Mg3PtAg2 (P4/mmm), (100) surface by ML-DFT (r2SCAN) => energy of oxygen adsorption with the regularized-restored SCAN (r²SCAN) functional -1.37 eV
Ca₂PtO₄ (Pbam), (041) facet by an ML model of the study of adsorption in HSE06 (starting from r2SCAN's structures) => adsorption energy E_ads of OH calculated with the HSE06 hybrid functional 0.11 eV
PdGeTe (P213), (110) surface by an ML model of the study of adsorption in HSE06 (starting from r2SCAN's structures) => E_ads(O) from HSE06 0.86 eV
CaInI₃ (Cmcm), (010) facet by an ML model of the study of adsorption in HSE06 (starting from r2SCAN+rVV10's structures) => E_ads(H) from HSE06 1.47 eV
Ti₂HgO (P3̄m1), (0001) facet by ML-RPBE => E_ads(O) from RPBE 1.98 eV
TaCoGe (Pnma), (210) facet by ML-RPBE => E_ads(C) from RPBE 2.02 eV
Sc₂InN₃ (P4/nmm), (100) facet by ML-RPBE => energy of adsorption of OH (GGA-RPBE) 0.07 eV
Cr₃Ga₂FeGeO₂ (Cmmm), (110) facet by ML-DFT (r2SCAN) => energy of hydrogen adsorption with the regularized-restored SCAN (r²SCAN) functional -0.34 eV